Estimates from a network trained on simulations for real and hypothetical materials (not first-principles results):

[ML-r²SCAN] Al2AsBiCaO7 (space group No. 167): average linear thermal expansivity at T = 300 K = 5.6 ppm/°C
[ML-r2SCAN, quasi-harmonic to first order] Ni2P3Si (space group No. 148): average linear CTE at 300 K (r2SCAN) = 7.8 ppm/°C
[ML-r²SCAN] Ge3LaMn (space group No. 127): average linear thermal expansivity at T = 300 K = 16.5 ppm/°C
[ML-r2SCAN+rVV10] N (space group No. 194): average linear thermal expansivity at T = 300 K = 30.8 ppm/°C